Estimates from a network trained on simulations for materials that may not exist.

ML-DFT-r2SCAN run on glassy Hf16Al16Ca6.1O62 (remark: a learned potential made the glass) finished: static relative permittivity εr = 13.7
ML-DFT-r2SCAN run on amorphous Ta55Si32Al13 oxynitride with 9% N (remark: a learned potential made the glass) finished: static relative permittivity εr = 11.1
ML-DFT-r2SCAN run on glassy Ge26.9Nb5.5O67.6 (remark: a learned potential made the glass) finished: static relative permittivity εr = 7.01
ML-DFT-r2SCAN run on glassy B–Ga–O–N (27.1 at.% B, 15.9 at.% Ga, 42.2 at.% O and 14.8 at.% N) (remark: a learned potential made the glass) finished: static relative permittivity εr = 6.97
ML-DFT-r2SCAN run on amorphous In81W12Si7 oxide (remark: a learned potential made the glass) finished: static relative permittivity εr = 16.1
ML-DFT-r2SCAN run on amorphous Ag61Ga26W7Mg6 oxide (remark: a learned potential made the glass) finished: static relative permittivity εr = 15.4
ML-DFT-r2SCAN run on amorphous Si81Hf19 oxynitride with 42% N (remark: a learned potential made the glass) finished: static relative permittivity εr = 8.1
ML-DFT-r2SCAN run on amorphous Al42Y32Ge26 oxynitride with 50% N (remark: a learned potential made the glass) finished: static relative permittivity εr = 13.9
ML-DFT-r2SCAN run on amorphous Zr65Al20Si15 oxide (remark: a learned potential made the glass) finished: static relative permittivity εr = 16.9
ML-DFT-r2SCAN run on amorphous B67Si27Mg6 oxynitride with 50% N (remark: a learned potential made the glass) finished: static relative permittivity εr = 5.13
ML-DFT-r2SCAN run on glassy GeSiAsSe (atomic ratio Ge:Si:As:Se = 6:4:6:84) (remark: a learned potential made the glass) finished: static relative permittivity εr = 8.1
ML-DFT-r2SCAN run on glassy Si–B–Al–O–N (21.6 at.% Si, 9 at.% B, 8.6 at.% Al, 42.5 at.% O and 18.2 at.% N) (remark: a learned potential made the glass) finished: static relative permittivity εr = 5.62
ML-DFT-r2SCAN run on glassy Zn30.9Ga10.2In5.1O53.8 (remark: a learned potential made the glass) finished: static relative permittivity εr = 12.7
ML-DFT-r2SCAN run on glassy In18.3Si10.2Ta6.7O64.7 (remark: a learned potential made the glass) finished: static relative permittivity εr = 12.4
ML-DFT-r2SCAN run on glassy Al23.1Hf10.2La4.6O62 (remark: a learned potential made the glass) finished: static relative permittivity εr = 13.5
ML-DFT-r2SCAN run on glassy Ge21Zn8.7Sn6.5O63.8 (remark: a learned potential made the glass) finished: static relative permittivity εr = 10.0